According to ML-DFT-r2SCAN, Mo4Ti3IrIn24Se32 (space group I-42m, no. 121) has a cohesive energy E_c of 3.53 eV/atom.

According to ML-DFT-r2SCAN, MgZn2O4 (space group Fddd, no. 70) has a cohesive energy E_c of 3.86 eV/atom.

At the ML-DFT-r2SCAN level, Sr6CrGe3N10 (space group C2/m) shows a cohesive energy E_c of 4.47 eV/atom.

According to ML-DFT-r2SCAN, NbO(AsO4) (space group P4/n) has a cohesive energy E_c of 5.49 eV/atom.

According to ML-DFT-r2SCAN, In3Ni2Sr2 (space group C2/m, no. 12) has a cohesive energy E_c of 3.20 eV/atom.

At the ML-DFT-r2SCAN level, ZrMnIr2 (space group P4/mmm, no. 123) shows a cohesive energy E_c of 6.61 eV/atom.

At the ML-DFT-r2SCAN level, SnAg2Te3 (space group Cmc21, no. 36) shows a cohesive energy E_c of 2.78 eV/atom.

According to ML-DFT-r2SCAN, Cu2YSrCaTlO7 (space group Pm, no. 6) has a cohesive energy E_c of 4.99 eV/atom.

At the ML-DFT-r2SCAN level, AlCaTlF6 (space group Imma, no. 74) shows a cohesive energy E_c of 5.01 eV/atom.

According to ML-DFT-r2SCAN, YScNi9Bi14 (space group P4/mmm) has a cohesive energy E_c of 3.39 eV/atom.

At the ML-DFT-r2SCAN level, ZnMo2O5 (space group P21/c) shows a cohesive energy E_c of 5.32 eV/atom.

According to ML-DFT-r2SCAN, ZnBaS2 (space group Pna21, no. 33) has a cohesive energy E_c of 3.99 eV/atom.